Estimates, from a fitted model

Columns: ML-estimated electronic permittivity; ML-estimated average volume per atom [Å³]; ML-estimated fundamental band gap [eV]
CuZr2N3, 9.5 12.58 1.7
auric iodide, 10.7 37.5 1.0
Pnma TbYO3, 3.97 14.07 5.6
Dy₂As₂O₇, 3.50 13.63 4.9
P2₁/m Ce₂Br₅, 4.32 31.7 2.1
Ga₂NiBr₈, 3.60 30.4 2.9
La2ZrF10, 2.36 14.50 8.2
Ba₂Ca(ClO)₂, 3.34 22.7 5.2